Oxygen vacancy diffusion in Zn6PdO8 [No. 225] (ion charge: -2, path: the easiest) was studied in ML-HSE06 on a learned potential's paths, where its migration energy barrier equals 1.35 eV.
Within ML-r2SCAN on a learned potential's paths, scandium vacancy diffusion in ZrSc4C4 [No. 164] (path: the easiest) is found to have a migration energy barrier of 1.48 eV.
Within ML-r2SCAN on a learned potential's paths, Ti migration by the interstitial mechanism in Ti3ZnGe2 [P4/mmm] (path: the easiest) is found to have a migration energy barrier of 0.42 eV.
Within ML-r2SCAN on a learned potential's paths, boron vacancy diffusion in Ag2AlBO4 [No. 36] (ion charge: 3, path: the easiest) is found to have a migration energy barrier of 2.09 eV.
Within ML-r2SCAN+U on a learned potential's paths, O migration by the interstitial mechanism in La4Cu3PtO3 [R-3m] (path: the easiest) is found to have a migration energy barrier of 0.97 eV.
Y_i migration in yttrium monotelluride [No. 194] (path: the easiest) was studied in ML-r2SCAN+rVV10 on a learned potential's paths, where its migration energy barrier equals 0.99 eV.
O_i migration in AcGaZrO5 [No. 15] (path: the easiest) was studied in ML-HSE06 on a learned potential's paths, where its migration energy barrier equals 1.10 eV.
Within ML-HSE06 on a learned potential's paths, iron vacancy diffusion in Fe2InSiS4 [No. 31] (ion charge: 1, path: the easiest) is found to have a migration energy barrier of 0.91 eV.